formula, method, remark, separation work [J/m²]
pyrite CoS2(100)/t-ZrO2(001) interface, ML-r²SCAN+rVV10, this method failed a lab check, 0.76